Calculated results with some random noise added

{"formula": "monoclinic HfO2", "case": "nearest-neighbor pair of Y replacing a Hf atom and a Sc atom occupying a Hf site", "xc": "approximate HSE06", "energy of the 0/-2 transition below the conduction band bottom [eV]": 4.42}